Os(0001) on SrHfO3(001) (orthorhombic perovskite structure) by ML-r²SCAN+rVV10 with HSE06 band edges → electron barrier 2.2 eV